Approximate values from a learned model for real and hypothetical materials (not calculations):

Q: What does ML-r2SCAN meta-GGA give for monoclinic Al2Mg3Ni4 in No. 12?
A: The plasmonic quality factor −ε_1/ε_2 at 633 nm is 0.42.

Q: What does ML-r2SCAN+rVV10 give for rhombohedral Cd2Cl6Se3Th4 in No. 160?
A: The plasmonic quality factor −ε_1/ε_2 at 633 nm is 0.07.

Task: estimate the ML-r2SCAN meta-GGA result for orthorhombic CuSn2Sr5 in No. 55.
Answer: plasmonic quality factor −ε_1/ε_2 at 633 nm 0.06

Q: What does ML-r2SCAN meta-GGA give for rhombohedral Rh3SiY2 in No. 166?
A: The plasmonic quality factor −ε_1/ε_2 at 633 nm is 0.06.

Q: What does ML-r2SCAN meta-GGA give for tetragonal Cu6Hf4Lu3Os5Ta in No. 123?
A: The plasmonic quality factor −ε_1/ε_2 at 633 nm is 0.01.

Q: What does ML-r2SCAN meta-GGA give for trigonal GaIr3RhSb8Si3 in No. 156?
A: The plasmonic quality factor −ε_1/ε_2 at 633 nm is 0.02.

Q: What does ML-r2SCAN meta-GGA give for tetragonal Ag4Ga7La2Sr2Ti in No. 115?
A: The plasmonic quality factor −ε_1/ε_2 at 633 nm is 0.29.

Task: estimate the ML-r2SCAN meta-GGA result for Sr3Ag9Ir2 in Immm.
Answer: plasmonic quality factor −ε_1/ε_2 at 633 nm 0.41

Q: What does ML-r2SCAN meta-GGA give for La2NdYNi5Pt3 in Pmn21?
A: The plasmonic quality factor −ε_1/ε_2 at 633 nm is 0.10.

Q: What does ML-r2SCAN meta-GGA give for orthorhombic NbNi2PdVW in No. 67?
A: The plasmonic quality factor −ε_1/ε_2 at 633 nm is 0.05.

Q: What does ML-r2SCAN meta-GGA give for cubic Ag7Si in No. 225?
A: The plasmonic quality factor −ε_1/ε_2 at 633 nm is 1.84.

Task: estimate the ML-r2SCAN meta-GGA result for monoclinic Bi8Hf6TiZr in No. 8.
Answer: plasmonic quality factor −ε_1/ε_2 at 633 nm 0.00

Task: estimate the ML-r2SCAN meta-GGA result for Y2CuAuC in I-4m2.
Answer: plasmonic quality factor −ε_1/ε_2 at 633 nm 0.04

Q: What does ML-r2SCAN meta-GGA give for hexagonal Al6Au7CsLaMg18 in No. 189?
A: The plasmonic quality factor −ε_1/ε_2 at 633 nm is 0.58.

Q: What does ML-r2SCAN meta-GGA give for Sr2NiCo2 in C2/m?
A: The plasmonic quality factor −ε_1/ε_2 at 633 nm is 0.08.

Task: estimate the ML-r2SCAN meta-GGA result for rhombohedral AlLi12Zn6 in No. 148.
Answer: plasmonic quality factor −ε_1/ε_2 at 633 nm 2.28